Machine-learning estimates, not calculations

ML-HSE06 predicts that tin in place of one aluminum atom paired with zirconium substituting for aluminum in sapphire (Al2O3) has a binding energy with the Fermi level at mid-gap of -0.39 eV. surrogate HSE06 gives Cu substituting for Zr beside Be on the Hf site in Hf0.5Zr0.5O2 in hafnia's polar orthorhombic form, with Hf and Zr in alternate (001) planes a binding energy for all-neutral constituents of 1.6 eV. ML-HSE06 gives a complex of Si substituting for Ga and a N_i interstitial in zinc-blende GaAs a neutral binding energy of 1.61 eV. estimated HSE06 predicts that tin replacing an aluminum atom paired with an extra, interstitial lithium atom in wurtzite AlN has a binding energy for Sn_Al(-1) + Li_i(+1) + e⁻ → Sn_Al–Li_i(-1) of 1.3 eV. surrogate HSE06 gives the nearest-neighbour pair of Li substituting for In and the Ge_In substitutional defect in bixbyite In2O3 a E_B (neutral) of 2.3 eV. surrogate HSE06 gives a Cu_i interstitial beside platinum in place of one silicon atom in diamond cubic Si in Fd-3m a binding energy (positive if they attract) (Fermi level at the conduction band's bottom) of 1.05 eV. ML-HSE06 gives the C_Sn-Ni_Sn complex in rutile SnO2 in P42/mnm a binding energy of the complex formed via C_Sn(0) + Ni_Sn(-2) → C_Sn–Ni_Sn(-2) of 0.54 eV. estimated HSE06 predicts that the La_Ge-P_Ge pair in quartz-type GeO2 has a binding energy of the complex formed via La_Ge(0) + P_Ge(+1) → La_Ge–P_Ge(+1) of 0.91 eV. estimated HSE06 predicts that a nitrogen interstitial beside a hydrogen atom at an interstitial site in InGaZnO4 in P2/m (an ordered alloy) has a binding energy of the neutral pair of 2.11 eV. estimated HSE06 predicts that a complex of Fe substituting for B and a Be_i interstitial in c-BAs has a fixed-charge binding energy (q = +1) of 0.36 eV. ML-HSE06 gives a nearest-neighbor pair of a Ni_i interstitial and Zn in place of one In atom in zinc-blende InP a binding energy for all-neutral constituents of 1.03 eV. ML-HSE06 predicts that titanium in place of one molybdenum atom beside magnesium on the molybdenum site in 2H-MoS2 has a binding energy (positive if they attract) (Mg_Mo(0) + Ti_Mo(-1) → Mg_Mo–Ti_Mo(-1)) of 0.79 eV. ML-predicted HSE06 gives the 1NN complex of Te occupying one Ge site with substitutional W on the Ge site in germanium a binding energy with the Fermi level at the conduction band's bottom of 0.88 eV. ML-HSE06 gives substitutional P on the N site next to the Ge_Si substitutional defect in β-Si3N4 a complex binding energy, Ge_Si(0) + P_N(+2) + h⁺ → Ge_Si–P_N(+3) of 0.87 eV. ML-HSE06 predicts that the nearest-neighbour pair of substitutional Co on the C site and interstitial Na in zinc-blende SiC has a complex binding energy with E_F at the valence band's top of -0.82 eV. ML-HSE06 gives the Na interstitial in the first coordination shell of Cd at a site normally held by Hf in polar orthorhombic HfO2 a pair binding energy for a Fermi level at the host's own trapped hole's level of 0.18 eV.